Surrogate-model predictions

YGe$_{3}$ (021) [Cmcm] on a ZnSe (110) [F$\bar{4}$3m] substrate was studied in ML-r2SCAN+rVV10 (remark: this method failed a lab check: work of separation), where its work of separation equals 0.8 J/m².
Pm-3m FeCo(110) on P-6m2 NbN(10-10) was studied in ML-r2SCAN+rVV10, where its work of separation equals 3.3 J/m².
Within ML-r2SCAN+rVV10, Cmcm HfTe5(010) on C2/c PrNbO4(22-1) (remark: this method failed a lab check: work of separation) is found to have a work of separation of 0.4 J/m².
VNi$_{3}$ (001) [I4/mmm] on a Mo$_{5}$Ge$_{3}$ (100) [I4/mcm] substrate was studied in ML-r2SCAN+rVV10, where its work of separation equals 3.5 J/m².